# Output of a DFT surrogate for real and hypothetical materials (not first-principles results)

## FeB(210) with a ThSe₂(101) overlayer, coincidence cell 2
ML-r2SCAN+rVV10 results
remark: this method failed a lab check
ideal work of separation (W_sep): 1.25 J/m^2

## Fd-3m MgAl2O4(100) on R-3c Al6Ge5(10-11)
ML-r2SCAN+rVV10 results
remark: this method failed a lab check
ideal work of separation (W_sep): 2.24 J/m^2

## CaSe(100) with a CoPt(001) overlayer
ML-r2SCAN+rVV10 results
remark: this method failed a lab check
ideal work of separation (W_sep): 1.28 J/m^2

## Tl(0001) with a MgAg(100) overlayer
ML-r2SCAN+rVV10 results
remark: this method failed a lab check
ideal work of separation (W_sep): 1.37 J/m^2

## ThSiO₄(110) with a Ti(10-10) overlayer, coincidence cell 3
ML-r2SCAN+rVV10 results
remark: this method failed a lab check
ideal work of separation (W_sep): 2.06 J/m^2

## R-3c LaCuO3(10-14) on R-3c LaAlO3(10-14)
ML-r2SCAN+rVV10 results
remark: this method failed a lab check
ideal work of separation (W_sep): 3.14 J/m^2

## BaMoO₃(100) with a ZnCr₂O₄(100) overlayer
ML-r2SCAN+rVV10 results
remark: this method failed a lab check
ideal work of separation (W_sep): 2.55 J/m^2

## Ca₂Ta₂O₇(100) with an YH₂(110) overlayer
ML-r2SCAN+rVV10 results
remark: this method failed a lab check
ideal work of separation (W_sep): 1.65 J/m^2

## Ni₃P₄(110) (Fdd2) with a KTaO₃(110) overlayer
ML-r2SCAN+rVV10 results
remark: this method failed a lab check
ideal work of separation (W_sep): 0.99 J/m^2

## Nb₂C(100) with a TbZn(111) overlayer
ML-r2SCAN+rVV10 results
remark: this method failed a lab check
ideal work of separation (W_sep): 3.56 J/m^2

## Fm-3m ZrN(100) on P3221 SiO2(01-11)
ML-r2SCAN+rVV10 results
remark: this method failed a lab check
ideal work of separation (W_sep): 1.81 J/m^2

## orthorhombic BaTiO₃(010) with a BaSrTi₂O₆(100) [perovskite (110)] overlayer, coincidence cell 2
ML-r2SCAN+rVV10 results
remark: this method failed a lab check
ideal work of separation (W_sep): 2.96 J/m^2